{"formula": "potassium silver yttrium fluoride (KAgYF5)", "sg": "No. 15", "xc": "ML-HSE", "estimated band gap E_g [eV]": 4.83}
{"formula": "yttrium gold sulfide (YAuS2)", "sg": "No. 156", "xc": "ML-HSE", "estimated band gap E_g [eV]": 2.31}
{"formula": "Ba3BeIn3O6F5", "sg": "No. 99", "xc": "ML-HSE", "estimated band gap E_g [eV]": 3.15}
{"formula": "La8LiGa3V4O24", "sg": "No. 2", "xc": "ML-HSE", "estimated band gap E_g [eV]": 2.41}